Estimates for ideal, clean interfaces

Crystal; Theory; Remark; Work of separation [J/m²]
YNi2(110) on a CaZnF4(001) substrate; surrogate r2SCAN+rVV10; this method failed a lab check: work of separation; 1.88
Pm-3m LuPd(100) on P63/mmc NiSb(0001); surrogate r2SCAN+rVV10; -; 3.92
PbCl2(100) on a CaS(100) substrate; surrogate r2SCAN+rVV10; -; 0.61
Pnnm CrB4(100) on P63/mmc Sr(0001); surrogate r2SCAN+rVV10; -; 2.64
Nb3S4(10-10) on an InP(110) substrate; surrogate r2SCAN+rVV10; this method failed a lab check: work of separation; 1.18
Ni3N(10-11) on a MoSe2(0001) substrate; surrogate r2SCAN+rVV10; this method failed a lab check: work of separation; 1.53
NbSe2(0001) on a rhombohedral GeTe(11-20) substrate; surrogate r2SCAN+rVV10; this method failed a lab check: work of separation; 0.43
YPO4(100) on a RbYS2(0001) substrate; surrogate r2SCAN+rVV10; -; 0.24
CuAu(110) on a CuSe2(001) substrate; surrogate r2SCAN+rVV10; -; 1.5
LaRh2(110) on a WS2(0001) substrate; surrogate r2SCAN+rVV10; this method failed a lab check: work of separation; 1.28
SnO2(100) on a NaInS2(10-14) substrate; surrogate r2SCAN+rVV10; -; 0.45
I41/amd TiO2(101) on I-42m Ag2BaGeS4(100); surrogate r2SCAN+rVV10; -; 0.33
hexagonal Co(10-11) on a KAuO2(011) substrate; surrogate r2SCAN+rVV10; this method failed a lab check: work of separation; 1.74
BiO2(111) on a K2Se3(110) substrate; surrogate r2SCAN+rVV10; -; 0.7
NdGa2(10-12) on a LiF(100) substrate; surrogate r2SCAN+rVV10; this method failed a lab check: work of separation; 0.54
WC(11-20) on a CaAg(001) substrate; surrogate r2SCAN+rVV10; -; 2.41
film of Mg(0001) on tugarinovite-type MoO2(−101); surrogate r2SCAN+rVV10; this method has passed no lab check, and failed one on pairs that react; 2.07
film of Ba(110) on rock salt-type ZrC(110); surrogate r2SCAN+rVV10; this method has passed no lab check, and failed one on pairs that react; 2.04
Pm-3m BaZrO3(110) on Aea2 Si2CN4(100); surrogate r2SCAN+rVV10; -; 1.67
TmMg(110) on a Ga(111) substrate; surrogate r2SCAN+rVV10; -; 2.48
film of Rh(001) on rutile-type SnO2(101); surrogate r2SCAN+rVV10; this method failed a lab check: a work of adhesion's change between two substrates; 2.36
CaTi2O4(010) on a TiN(100) substrate; surrogate r2SCAN+rVV10; -; 2.28
CuZn(110) on YPO4(100) (zircon structure); surrogate r2SCAN+rVV10; this method failed a lab check: a work of adhesion's change between two substrates; 0.63
P63/mmc Nb2AlC(10-10) on Fm-3m RbCl(100); surrogate r2SCAN+rVV10; this method failed a lab check: work of separation; 0.37